A machine-learned model estimated all of the following values to approximate the stated functional; they are not calculations or measurements. Some random noise has been added.

If surrogate hybrid DFT (HSE06) is used for a complex of the C interstitial and a Ba-for-Hf substitution in ordered Hf0.5Zr0.5O2 (Pc, no. 7, modeled as an ordered alloy), the resulting pairing energy for neutral pair from neutral constituents (isolated defects minus complex) is 3.7 eV.
For the Au(001)/Hf-terminated SrHfO3(101) interface with 6.0e14 oxygen atoms per square centimetre (remark: this method failed a lab check: a work of adhesion's change between two substrates), we find the surrogate r2SCAN+rVV10 relaxed adhesion energy (work per area to split the interface, minimized over which surface keeps the impurity) to be about 1.36 J/m².
The value we adopt for the surrogate r2SCAN+rVV10 interfacial work of separation of an overlayer of TiN(001) on TaSi2(10-11) with 1.2e15 atoms/cm² of carbon at the buried interface (remark: this method has passed no lab check, and failed one on pairs that react) is 0.9 J/m².
The short answer is that the surrogate hybrid DFT (HSE06) binding energy E$_b$ (positive means attraction) for neutral defects for the $\mathrm{C_{i}}$-$\mathrm{Si_{Mo}}$ associate in 2H-molybdenum disulfide is 2.8 eV.
We report the surrogate r2SCAN+rVV10 relaxed work of adhesion for an overlayer of TiAl(101) on baddeleyite-structured HfO2(-111) with 3.1 carbon atoms per square nanometre at the buried interface (remark: this method failed a lab check: a work of adhesion's change between two substrates) as 1.68 J/m².
Surrogate DFT (r2SCAN) predicts the segregation energy (dopant energy at the best interface site minus that inside the semiconductor) for one hydrogen atom in an interstitial position at the RhGa (relaxed from COD 1540930)/Si(100) interface (remark: an idealized interface) to be -0.9 eV.
Result for Au(111) bonded to BaSO4(100) with 7.8e14 atoms/cm² of aluminum in between (remark: not checked against measurements), surrogate DFT (r2SCAN) level, work of separation after relaxation: 0.5 J/m².
According to surrogate hybrid DFT (HSE06), the binding energy (positive if they attract) (between neutral defects) for the complex formed by iron at an interstitial site and cobalt at an interstitial site in wurtzite GaN (P63mc, No. 186) equals 2.1 eV.
For a system consisting of a complex of a Zn dopant on a Ge site and an interstitial Co atom in zinc-blende SiGe (an ordered alloy), the surrogate hybrid DFT (HSE06) binding energy (positive if they attract) (between neutral defects) is 1.4 eV.
Turning to the C4V complex in diamond cubic elemental silicon after capturing an interstitial chromium atom, the surrogate hybrid DFT (HSE06) interstitial binding energy (relative to the existing neutral cluster and a distant neutral interstitial, positive if bound) amounts to 2.1 eV.
For reference, the surrogate hybrid DFT (HSE06) binding energy E_b for neutral pair from neutral constituents (> 0 is attractive) for the scandium–fluorine complex (Sc_Si–F_Ge) in zinc-blende SiGe (F-43m, ordered alloy) is 3.7 eV.
According to surrogate DFT (r2SCAN), the segregation energy (negative when the best interface site is more stable than a site inside the semiconductor) for iron at an interstitial site at the interface of W5Si3 on Si(111) (remark: an idealized interface) equals about -2.59 eV.
Method: surrogate r2SCAN+rVV10; property: work of adhesion (energy per area to part the interface into relaxed surfaces, leaving the impurity where the energy is lower); structure: Pb(111) on AlPO4(10-12) with chlorine at a dose of 1.3e15 cm^-2 where the two meet (remark: this method failed a lab check: a work of adhesion's change between two substrates); value: 0.2 J/m².
